Estimates from a network trained on simulations for possibly hypothetical materials

When melt-quenched amorphous Si0.14Sb0.13Se0.73 is calculated with ML-r²SCAN+D3 (remark: a learned potential made the glass), the energy of formation is -0.20 eV atom⁻¹.
We ran ML-r²SCAN+D3 on melt-quenched amorphous Sb0.33Te0.11Se0.56 (remark: a learned potential made the glass) and found that its energy of formation is -0.12 eV atom⁻¹.